Output of a DFT surrogate for real and hypothetical materials

Formula; Space group; System; Theory; E_vac − E_VBM [eV]
CdGa4P4Se; R3m; (10-17) surface, from the bulk band edges; ML-HSE06; 5.59